# Learned estimates of DFT results for possibly hypothetical materials (not simulated directly)

crystal	space group	method	result
MgMn3O4	Pm-3m	ML-HSE06, on the structure from r²SCAN+U	high-frequency relative permittivity 4.14
Ca5OS4	I4	ML-HSE06	high-frequency relative permittivity 4.29
Cs3NaRe2N6	Aem2	ML-r²SCAN	electronic contribution to the dielectric constant from r2SCAN 4.35
Li3In(BO3)2	P21/c	ML-r²SCAN	electronic contribution to the dielectric constant from r2SCAN 2.92
K2LiAlAs2	Ibam	ML-r²SCAN and r²SCAN+rVV10	high-frequency relative permittivity 5.89
CoAgNO4	P1	ML-HSE06	high-frequency relative permittivity 3.49
SrCaV2O6	Pnma	ML-HSE06	high-frequency relative permittivity 5.99
LiLaCdTeO6	R3	ML-HSE06	high-frequency relative permittivity 3.80
BaSrGd4Be2O10	C2/m	ML-r²SCAN+U and HSE06	high-frequency relative permittivity 3.92
TmY2O3BrCl2	P-1	ML-HSE06	high-frequency relative permittivity 3.36
Ba2Zn2ClF7	P21/m	ML-HSE06	high-frequency relative permittivity 2.50
Cs6Po2O	P-3m1	ML-r²SCAN	electronic contribution to the dielectric constant from r2SCAN 4.25